Wherever a method is named below, the value is a machine-learned estimate of what it would give, not a calculation or measurement. Some random noise has been added.

This section concerns one sulfur atom in an interstitial position at the interface between Ti and SiGe(001) (remark: an idealized interface), whose segregation energy (dopant energy at the best interface site minus that inside the semiconductor) in ML-DFT-r2SCAN is -3.0 eV.
For the best-site segregation energy (interface minus semiconductor interior) of interstitial molybdenum at the boundary between Ge(001) and a film of a-AlLaO₃ (remark: an idealized interface; a learned potential made the glass), ML-DFT-r2SCAN yields -0.8 eV.
Turning to Ti₅Ge₃ on Ge(001) with interstitial lithium at the interface (remark: an idealized interface), the ML-DFT-r2SCAN interfacial segregation energy amounts to -0.9 eV.
The table lists the ML-DFT-r2SCAN minimum segregation energy (interface minus semiconductor interior, at the most favourable site) for interstitial nitrogen at the junction of a-Ba₀.₈La₀.₂O₁.₁ and Si(001) (remark: an idealized interface; a learned potential made the glass) as -3.5 eV.
The ML-DFT-r2SCAN functional places the energy of segregation (dopant at the optimal interface site minus dopant in the semiconductor) for the Bi_Si substitutional defect where EuSi₂ meets Si(110) (remark: an idealized interface) at -2.0 eV.
Estimated segregation energy (best interface site versus semiconductor bulk, negative values favour pile-up) for silver at an interstitial site sitting between the Zr₂Cu film and the Si(111) surface (remark: an idealized interface) (ML-DFT-r2SCAN): -2.0 eV.
Entry for an interstitial molybdenum atom at the boundary between Si(111) and a film of Sr (fcc) (remark: an idealized interface): ML-DFT-r2SCAN solute segregation energy (energy with the dopant at its preferred interface site less that with it in the semiconductor) = -1.37 eV.
ML-DFT-r2SCAN puts the dopant segregation energy (positive if the dopant prefers the semiconductor interior to every interface site) for one gold atom in an interstitial position in the interfacial region of a-La₀.₆Sc₀.₄O₁.₅/SiGe(001) (remark: an idealized interface; a learned potential made the glass) at about -0.8 eV.
Entry for a single magnesium atom replacing Si placed at the ReSi-on-SiGe(001) interface (remark: an idealized interface): ML-DFT-r2SCAN interface segregation energy = -2.2 eV.
As for substitutional carbon on the Si site where CaAl₂ meets Si(001) (remark: an idealized interface), the segregation energy per dopant atom with ML-DFT-r2SCAN comes out at about -0.2 eV.
